Rough figures, taken from calculations and perturbed at random.

The approximate r2SCAN (VASP, relaxed) result for the segregation energy with respect to a bulk site of germanium contacted by amorphous Ni0.50Ge0.50 (sample 1) with C in place of Ge at site 2 of plane 1 (4 neighboring Ge atoms) is about 0.1 eV.
For In substituting for Si in atomic layer 2 of the interface between amorphous Hf0.50Si0.50 and Si (site 4, coordinated by 1 Hf and 4 Si, sample 4), approximate r2SCAN (VASP, relaxed, spin orbit: False) gives the segregation energy with respect to a bulk site as -1.65 eV.
Property: segregation energy with respect to a bulk site; system: As for Si in the film (site 7, with 7 Ti, 2 Ge and 1 Si as neighbours) at a contact of amorphous Ti0.50(Si,Ge)0.50 on Si0.5Ge0.5, wide sample 3; approximate HSE06 (Ansatz, unrelaxed) value: about -1.03 eV.
With approximate HSE06 with spin–orbit coupling, the segregation energy with respect to a bulk site for B for Si in the film (site 8, with 6 Ti and 2 Si as neighbours) at a contact of amorphous Ti0.50(Si,Ge)0.50 on Si0.5Ge0.5, sample 4 is about -0.31 eV.
In approximate r2SCAN (VASP, relaxed, k points: 4), the segregation energy with respect to a bulk site associated with silicon contacted by amorphous Ti0.33Si0.67 (sample 3) with P in place of Si at site 1 of plane 3 (4 neighboring Si atoms) is about -0.26 eV.
